Assume the ML-estimated band gap of GeCd4Co0.005Se0.12S5.88 is 2.46 eV.